Approximate values: calculated results with some random noise added.

For the W Σ17(530) GB with F_i (site 1) + S_i (site 3) + V_W (vacancy at the tight site), approximate DFT (r2SCAN) gives the segregation energy per defect as -3.10 eV.
Entry for interstitial As diffusion in zinc-blende cadmium telluride (-1 charge state): approximate DFT (r2SCAN) three-dimensional migration energy = about 0.27 eV.
In the case of interstitial Mn diffusion in bixbyite indium(III) oxide (+3 charge state, unpaired electrons: 4) (remark: r2SCAN's barrier changed by +0.40 eV from the smaller supercell to the larger, so it may not be converged in the cell's size), the three-dimensional migration energy from approximate DFT (r2SCAN) is about 0.63 eV.
According to approximate r2SCAN+rVV10 with HSE06 band edges, the Ec(Sr2Si) - Ec(In4Sn3O12) for In4Sn3O12(001) with a Sr2Si(010) overlayer equals about 0.83 eV.
Approximate r2SCAN with HSE06 band edges | the interface between YAu and AlN(000-1) (remark: this method failed its lab check) | hole Schottky barrier | about 3.5 eV
As for Co in Pt at 850 K, the lowest site segregation energy ΔE_seg with approximate DFT (r2SCAN) comes out at about 0.0 eV.
Applied to the C–vacancy pair moving on the O sublattice in corundum aluminum oxide (-2 charge state) (remark: At the highest saddle the closed shell isn't the lowest electronic state), approximate DFT (r2SCAN) gives the highest transition state energy for dopant hopping as 3.83 eV.
When a-Ni0.50Si0.50/Si interface model 2 with Sn_Si in plane 4 (site 1, 4 Si in the first shell) is treated with approximate HSE06 + SOC, the energy of segregation from the bulk is 0.23 eV.
Method: approximate hybrid DFT (HSE06); property: segregation energy from bulk Si; structure: B in place of Ge or Si at the interface of Si0.5Ge0.5 on Si(110) (1.19×10¹⁴ per cm²) (remark: the alloy is an ordered stand-in); value: -0.29 eV.
Approximate DFT (r2SCAN) | zinc substituted for germanium or silicon at the interface of Si0.75Ge0.25 grown on Si(001) (areal density 1.69 × 10¹⁴ cm⁻²) (remark: the alloy is an ordered stand-in) | dopant energy on the Si lattice site in the third Si atomic layer from the interface, relative to the primary interface site | 0.23 eV
What does approximate hybrid DFT (HSE06) give for the metastable transition level ε(2+/3+) measured down from the CBM of Fe on Ga's site next to N on O's site in beta-Ga2O3 (C2/m) (remark: Fe_Ga–N_O(+2) has rearranged away from the named sites; the host may rearrange around Fe_Ga–N_O(+2))? 3.30 eV.
The approximate r2SCAN+rVV10 with HSE06 band edges data give the Ec(HgCdTe2) - Ec(ZnGeP2) for ZnGeP2(110) with a HgCdTe2(100) [zincblende (110)] overlayer as about -1.41 eV.
What does approximate hybrid DFT (HSE06) give for the three-dimensional migration energy of interstitial Cl diffusion in corundum aluminum oxide (-1 charge state) (remark: In r2SCAN a form with the displaced host atom further from the guest, or the host further rearranged, lies up to 0.2 eV below the lowest compact form; The r2SCAN search in 270 sites also met a path whose top is at only about 0.8 eV)? 1.0 eV.
The approximate HSE06 (Ansatz, unrelaxed) data give the change in electron Schottky barrier height for the P-for-Si substitution in layer 4 of wide a-Ti0.50(Si,Ge)0.50/Si0.5Ge0.5 interface sample 3 (site 2, NN: 1 Ge + 3 Si) as -0.44 eV.
Approximate PBE0 predicts the transition level ε(4+/6+) measured from the VBM for C on O's site next to C on O's site in alpha-Al2O3 (R-3c) (remark: C_O–C_O(+6) may not be converged; C_O–C_O(+4) may not be converged; the host may rearrange around C_O–C_O(+4); a level of C_O–C_O may be missing) to be about 1.49 eV.
Using approximate hybrid DFT (HSE06), we find that the binding energy Eb (positive = bound) for neutral defects for S on P's site next to interstitial H in zinc-blende GaP (F-43m) is about 2.34 eV.
Applied to a F substitutional on O complexed with a Sb substitutional on Ge in argutite (germania), approximate hybrid DFT (HSE06) gives the binding energy Eb (positive = bound) for neutral defects as 0.00 eV.
Question: For a Mg substitutional on Sc complexed with the O vacancy in C-type scandia, what is the acceptor ionization energy (−/0) in approximate DFT (r2SCAN)? Answer: about 3.57 eV.
